Estimated by a model fitted to DFT

estimated HSE06 predicts that a complex of a substitutional beryllium impurity at the aluminum site and chlorine at an interstitial site in α-alumina (remark: shallow levels aren't counted) has a transition level ε(2+/+) measured from the VBM of 0.68 eV.

ML-estimated HSE06 gives a complex of a substitutional indium impurity at the cadmium site and a substitutional oxygen impurity at the tellurium site in cadmium telluride (CdTe) (remark: shallow levels aren't counted) a transition level ε(+/−) measured from the VBM of 1.49 eV.

ML-HSE06 gives Nb on Be's site next to Ti on Be's site in wurtzite BeO in P63mc (remark: shallow levels aren't counted) a transition level ε(3+/2+) measured from the VBM of 3.04 eV.

surrogate HSE06 predicts that a complex of a substitutional tungsten impurity at the molybdenum site and cobalt at an interstitial site in 2H-molybdenum disulfide (remark: shallow levels aren't counted) has a transition level ε(+/0) measured from the VBM of 1.19 eV.

ML-HSE06 gives a complex of a substitutional boron impurity at the lanthanum site and the oxygen vacancy in hexagonal lanthanum oxide (remark: shallow levels aren't counted) a transition level ε(3−/4−) measured from the VBM of 4.98 eV.

ML-estimated HSE06 predicts that Ta on Si's site next to Zn on Si's site in beta-Si3N4 in P63/m (remark: shallow levels aren't counted) has a transition level ε(2−/3−) measured from the VBM of 5.62 eV.

ML-estimated HSE06 gives a complex of a substitutional silver impurity at the gallium site and cobalt at an interstitial site in gallium nitride (GaN) (remark: shallow levels aren't counted) a transition level ε(+/0) measured from the VBM of 1.44 eV.

surrogate HSE06 predicts that a complex of a substitutional indium impurity at the boron site and a substitutional tungsten impurity at the boron site in h-boron nitride in P63/mmc (remark: shallow levels aren't counted) has a transition level ε(+/0) measured from the VBM of 3.57 eV.

surrogate HSE06 gives a complex of a substitutional bromine impurity at the oxygen site and a substitutional tellurium impurity at the oxygen site in cuprite (cuprous oxide) (remark: shallow levels aren't counted) a transition level ε(+/−) measured from the VBM of 1.22 eV.

ML-estimated HSE06 predicts that a complex of a substitutional carbon impurity at the hafnium site and a substitutional tantalum impurity at the hafnium site in baddeleyite-type hafnium oxide (remark: shallow levels aren't counted) has a transition level ε(2+/+) measured from the VBM of 0.54 eV.

ML-predicted HSE06 gives a complex of a substitutional boron impurity at the gallium site and a substitutional cadmium impurity at the indium site in IGZO (InGaZnO4) in P2/m (an ordered alloy) (remark: shallow levels aren't counted) a transition level ε(0/−) measured from the VBM of 0.75 eV.

ML-HSE06 predicts that a complex of a substitutional selenium impurity at the phosphorus site and iron at an interstitial site in gallium phosphide (GaP) (remark: shallow levels aren't counted) has a transition level ε(2+/+) measured from the VBM of 0.64 eV.

ML-HSE06 gives a complex of a substitutional fluorine impurity at the oxygen site and cobalt at an interstitial site in zircon (ZrSiO4) (remark: shallow levels aren't counted) a transition level ε(0/−) measured from the VBM of 5.8 eV.

surrogate HSE06 predicts that a complex of a substitutional titanium impurity at the aluminum site and nickel at an interstitial site in aluminum nitride (AlN) (remark: shallow levels aren't counted) has a transition level ε(0/−) measured from the VBM of 4.83 eV.

ML-estimated HSE06 gives a complex of a substitutional carbon impurity at the hafnium site and a substitutional fluorine impurity at the oxygen site in HZO (HfZrO4) in Pc (an ordered alloy) (remark: shallow levels aren't counted) a transition level ε(3−/5−) measured from the VBM of 5.11 eV.

estimated HSE06 gives a complex of a substitutional beryllium impurity at the tungsten site and a substitutional silicon impurity at the selenium site in 2H-tungsten diselenide (remark: shallow levels aren't counted) a transition level ε(0/−) measured from the VBM of 0.78 eV.